CsPFe₂Cl₈ [R3̄, No. 148]; ML-r2SCAN+rVV10 shifted to the HSE06 gap; direct optical absorption onset E_onset at 10 μm⁻¹ 3.23 eV
BiPO₃Se [P1, No. 1]; ML-r²SCAN; max. piezo charge constant d (shear mode) 57 pC/N
NaMnO₄ [Cmcm, No. 63]; ML-r2SCAN shifted to the HSE06 gap; direct optical absorption onset E_onset at 10 μm⁻¹ 3.32 eV
junction between InP and AlSb₀.₇₅P₀.₂₅, strained to In₀.₆₂₅Al₀.₃₇₅As (001); ML-HSE06 + SOC; predicted band gap E_g of InP 1.31 eV
FePt₆Cu [Fm3̄m, No. 225]; ML-r²SCAN; R_min at the reflectivity dip 66.7 %
junction between In₀.₃₁₂₅Ga₀.₆₈₇₅As₀.₇₅Sb₀.₂₅ and Al₀.₃₇₅In₀.₆₂₅As, strained to InP (001); ML-HSE06 + SOC; predicted band gap E_g of In₀.₃₁₂₅Ga₀.₆₈₇₅As₀.₇₅Sb₀.₂₅ 0.489 eV
Ca₄TiSn₃O₁₂ [R3̄, No. 148]; ML-r²SCAN; V/N 12.5 Å³ per atom
RbCOF₃ [P2₁/c, No. 14]; ML-r²SCAN; predicted volume deformation potential of the minimum direct band gap -4.28 eV